## InBP2 (R3m)
ML-r²SCAN+rVV10 results
specific isochoric heat capacity cv at T = 298 K: 0.42 J/g·K